Estimated by a model fitted to DFT

Calculations on the Fe_Si–V_O complex in α-quartz SiO₂ with surrogate HSE06 (remark: shallow levels aren't counted) yield a charge-state transition level (0/−) under the CBM of 3.87 eV.

Calculations on the Fe_Hf–Lu_Hf complex in baddeleyite-type HfO₂ with estimated HSE06 (remark: shallow levels aren't counted) yield a charge-state transition level (2−/3−) under the CBM of 2.03 eV.

With ML-predicted HSE06, we obtain for the V_Hf–Liᵢ complex in monoclinic HfZrO₄ (Pc, no. 7) (ordered mixed crystal) (remark: shallow levels aren't counted) a charge-state transition level (−/3−) under the CBM of 3.9 eV.

With surrogate HSE06, we obtain for interstitial Co next to interstitial N in MgO (Fm-3m) (remark: shallow levels aren't counted) a charge-state transition level (0/−) under the CBM of 0.63 eV.